Calculated results with some random noise added

{"compound": "Si-I", "system": "S_Si substitutional defect with Au substituting for Si as its nearest neighbour", "method": "approximate HSE06", "binding energy (positive if they attract) (Au_Si(-1) + S_Si(+1) → Au_Si–S_Si(0)) [eV]": 2.23}
{"compound": "monoclinic ZrO2", "space_group": "P21/c", "system": "La_Zr-H_i pair", "method": "approximate HSE06", "binding energy associated with La_Zr(0) + H_i(+1) → La_Zr–H_i(+1) [eV]": 0.21}
{"compound": "HfZrO4", "space_group": "Pc", "system": "Sc on Hf's site next to Ta on Hf's site, an ordered alloy", "method": "approximate HSE06", "remark": "some electrons of Sc_Hf–Ta_Hf(-5) may be the host's own; some electrons of Ta_Hf(-4) may be the host's own", "binding energy (positive if they attract) (Sc_Hf(-1) + Ta_Hf(-4) → Sc_Hf–Ta_Hf(-5)) [eV]": -0.61}
{"compound": "HfO2", "space_group": "Pca21", "system": "complex of a Sc_Hf substitution and tantalum in place of one hafnium atom", "method": "approximate HSE06", "binding energy (positive if they attract) (Sc_Hf(-1) + Ta_Hf(-1) → Sc_Hf–Ta_Hf(-2)) [eV]": -0.26}